Surrogate-model predictions

LiPb(11-20) deposited on Ag(100) by ML-r2SCAN+rVV10 => work of separation 1.51 J/m²
Ti3Al(0001) deposited on NbSi2(0001) by ML-r2SCAN+rVV10 => work of separation 4.73 J/m²
P4/mbm Nb3Si2(110) on Fm-3m Ir(111) by ML-r2SCAN+rVV10 => work of separation 5.6 J/m²
TiGa3(112) deposited on Ni3S2(01-12) by ML-r2SCAN+rVV10 => work of separation 2.57 J/m²
CrB4(100) deposited on PbF2(111) by ML-r2SCAN+rVV10 (remark: this method failed a lab check: work of separation) => work of separation 1.7 J/m²
WTe2(001) deposited on LiO(0001) by ML-r2SCAN+rVV10 (remark: this method failed a lab check: work of separation) => work of separation 0.44 J/m²
YCrO3(001) deposited on RbCaF3(110) by ML-r2SCAN+rVV10 => work of separation 1.29 J/m²
PtSn2(110) deposited on InF3(10-14) by ML-r2SCAN+rVV10 (remark: this method failed a lab check: work of separation) => work of separation 0.74 J/m²